Surrogate-model predictions

surrogate r²SCAN+rVV10 gives Ba3Nb2O8(01-12) [R-3m] on a ZnSb(001) [Pbca] substrate a W_sep of 0.61 J/m².
surrogate r²SCAN+rVV10 gives TiN(001)/SrSnO3(001) (remark: this method failed a lab check: a work of adhesion's change between two substrates) a W_sep of 2.12 J/m².
surrogate r²SCAN+rVV10 gives Pr2O2S(0001) [P-3m1] on a Li2Te(111) [Fm-3m] substrate a W_sep of 0.57 J/m².
surrogate r²SCAN+rVV10 predicts that I4/mmm In(110) on Im-3m Mo(111) has a W_sep of 2.92 J/m².
surrogate r²SCAN+rVV10 gives I4/mmm Mn2Au(103) on P-6m2 WC(10-11) a W_sep of 3.65 J/m².
surrogate r²SCAN+rVV10 predicts that I4/mmm Dy2O2Te(101) on R-3m RbPrSe2(0001) has a W_sep of 0.43 J/m².
surrogate r²SCAN+rVV10 gives Fm-3m K2O(110) on P-4m2 CdZnTe2(100) [zincblende (110)] a W_sep of 1 J/m².
surrogate r²SCAN+rVV10 gives Fd-3m ScNi2(110) on P63/mmc Ta2GaC(0001) a W_sep of 4.87 J/m².
surrogate r²SCAN+rVV10 predicts that Mo3Ge(100) [Pm-3n] on a NaCl(100) [Fm-3m] substrate (remark: this method failed a lab check: work of separation) has a W_sep of 0.63 J/m².
surrogate r²SCAN+rVV10 gives AsS2(100) [P21] on an As2Te3(100) [C2/m] substrate a W_sep of 0.31 J/m².
surrogate r²SCAN+rVV10 gives P63/mmc V2AlC(0001) on Pm-3m YZn(100) a W_sep of 3.72 J/m².
surrogate r²SCAN+rVV10 gives Pt2Si(101) [I4/mmm] on a PtTe(0001) [R-3m] substrate a W_sep of 1.85 J/m².
surrogate r²SCAN+rVV10 gives Cs2O(0001) [R-3m] on a KN3(100) [I4/mcm] substrate a W_sep of 0.24 J/m².
surrogate r²SCAN+rVV10 gives Fd-3m HfMo2(110) on P63/mmc Os(10-10) a W_sep of 5.68 J/m².
surrogate r²SCAN+rVV10 predicts that SrNbO3(100) [Pnma] on a Nb2Se3(10-1) [P21/m] substrate has a W_sep of 1.33 J/m².
surrogate r²SCAN+rVV10 predicts that F-43m CdTe(100) on I4/mmm Ba2SnO4(001) has a W_sep of 0.48 J/m².
surrogate r²SCAN+rVV10 gives Sr2Ru3O10(10-1) [C2/m] on a NiSi2(110) [Fm-3m] substrate a W_sep of 2.94 J/m².
surrogate r²SCAN+rVV10 predicts that Mo5Si3(101) [I4/mcm] on a NaBiO3(0001) [R-3] substrate (remark: this method failed a lab check: work of separation) has a W_sep of 4.87 J/m².
surrogate r²SCAN+rVV10 predicts that Li(100) [Im-3m] on a RuIn3(101) [P42/mnm] substrate (remark: this method failed a lab check: work of separation) has a W_sep of 1.91 J/m².
surrogate r²SCAN+rVV10 predicts that TaGe2(10-10) [P6222] on a Ge(110) [Fd-3m] substrate (remark: this method failed a lab check: work of separation) has a W_sep of 2.17 J/m².
surrogate r²SCAN+rVV10 gives Co2B(101) [I4/mcm] on a Cu2S(101) [P43212] substrate (remark: this method failed a lab check: work of separation) a W_sep of 2.52 J/m².
surrogate r²SCAN+rVV10 gives HgCdTe2(100) [P-4m2] [zincblende (110)] on an Er2O2Se(01-11) [P-3m1] substrate a W_sep of 0.34 J/m².
surrogate r²SCAN+rVV10 predicts that Ce(001)/Ca-terminated CaTiO3(010) (remark: this method failed a lab check: a work of adhesion's change between two substrates) has a W_sep of 1.31 J/m².
surrogate r²SCAN+rVV10 gives W(110)/C49-type TiSi2(111) (remark: this method has passed no lab check, and failed one on pairs that react) a W_sep of 4.28 J/m².